# ML estimates for materials that may not exist

Compound; Space group; Case; Theory; Remark; Result
amorphous B17Se41S42; -; -; ML-r²SCAN+rVV10; a learned potential made the glass; Young's modulus 13.0 GPa
Al₂O₃ with a crystalline MoRu metal gate; -; -; ML-r²SCAN; "a learned potential made the glass; this method failed a lab check"; effective work function 4.44 eV
monolayer InSe on Ir(110); -; -; ML-r²SCAN+rVV10; -; unrelaxed work of separation 2.06 J/m²
amorphous Mo78Si22 oxynitride with 35% N; -; -; ML-r²SCAN+rVV10; a learned potential made the glass; formation energy -1.85 eV/atom
Sr2CdP2; Cmc21; -; ML-r²SCAN; -; bulk modulus 47.0 GPa
tetragonal Zn₂GeS₄; P4/m; -; ML-r²SCANh; without LO-TO splitting; highest zone-center phonon 415 cm-1
tetragonal Y₂Zr₂Al₄Zn₅Au₅; I4/mmm; -; ML-r²SCAN; -; plasma frequency 3.51 eV
cubic barium sulphide(110) surface; Fm3̄m; from the bulk band edges; ML-r²SCAN+rVV10; -; ionization potential 4.59 eV
In0.4375Ga0.5625Sb/CdSe on InP(001); -; -; ML-HSE06 with spin–orbit coupling; this method failed a lab check; electron barrier from the first layer into the second -0.66 eV
tetragonal calcium orthogermanate; I4/mmm; P at the Ge position (P_Ge), defect formation energy minimized over growth conditions; ML-r²SCAN with HSE06 band edges; further charges may be stable; formation energy with Fermi level in mid gap 0.65 eV
P-3m1 SrMg2As2(10-11) on P63/mmc MoSe2(0001), fit 2; -; -; ML-r²SCAN+rVV10 with HSE06 band edges; -; valence offset (film less substrate) 0.94 eV
FeLi2Al4; I4/mmm; (101) surface; ML-r²SCAN; -; adsorption energy of H2O by r2SCAN -0.59 eV
Sr2I4CuGe3; P-4m2; -; ML-r²SCAN; -; estimated band gap 0.00 eV
Ru(0001) on HfGeO4(112) (scheelite structure); -; -; ML-r²SCAN+rVV10; this method failed a lab check; work of separation 2.12 J/m²
Ru(0001) in contact with Al-terminated Ti₂AlN(0001); -; -; ML-r²SCAN+rVV10; this method failed a lab check; work of separation 4.78 J/m²
CaZrGe2O7; C2; -; ML-r²SCAN; -; static dielectric constant 14.2
a-As₁₁Ge₁₃Si₄Te₇₂; -; -; ML-r²SCAN+D3; a learned potential made the glass; formation energy 0.08 eV/atom
orthorhombic BeSiO₃; Ibam; -; ML-r²SCAN; -; electronic permittivity by r2SCAN 2.56
rhombohedral Sr₄Nb₂WO₁₂; R3̄m; -; ML-r²SCAN; -; electronic permittivity by r2SCAN 4.61
a-Ge₃₇S₄₈Te₁₅; -; -; ML-r²SCAN+rVV10; a learned potential made the glass; Young's modulus 21.7 GPa
monoclinic Pb₂Sb₂Si₂O₉(001) surface; P2₁/c; -; ML-r²SCAN; -; surface energy 0.31 J/m2
monoclinic Ti₂Fe₆Cu₇H₃O₂₂; P2₁; -; ML-r²SCAN+D4; -; estimated band gap 0.76 eV
Os(0001) in contact with Ti-terminated PbTiO₃(100); -; -; ML-r²SCAN+rVV10; this method failed a lab check; work of separation 1.89 J/m²
monoclinic Bi₂S₅; C2/m; -; ML-r²SCAN+rVV10; -; formation energy -0.23 eV/atom
rhombohedral Y₂ZnSe; R3̄m; -; ML-r²SCAN+rVV10; -; shear modulus 35.7 GPa
beta-cobalt; -; Fe as a dilute alloying solute; ML-r²SCAN; -; heat of solution from its element 0.07 eV
Aurivillius-phase Bi₂W₂O₉; Pbcn; Sn at the Bi position (Sn_Bi), defect formation energy minimized over growth conditions; ML-r²SCAN with HSE06 band edges; further charges may be stable; formation energy with Fermi level in mid gap 0.97 eV
α-Pt₂Si(101) grown on orthorhombic Pd₃B(010); -; -; ML-r²SCAN+rVV10; this method failed a lab check; work of separation 2.93 J/m²
orthorhombic W₂C(010) grown on trigonal Nd₂O₂S(0001); -; -; ML-r²SCAN+rVV10; this method failed a lab check; work of separation 2.26 J/m²
hexagonal TiCo₃B₂; P6/mmm; -; ML-GGA-PBEsol; -; shear modulus 167 GPa
tetragonal CaSc₂Rh₄Ge₃(112) surface; P4̄m2; -; ML-r²SCAN; -; work function 3.84 eV
orthorhombic Cu₂CdGeTe₂S₂; Fmm2; Sb at the Ge position (Sb_Ge); ML-HSE; further charges may be stable; transition level above valence band (0/-1) 0.68 eV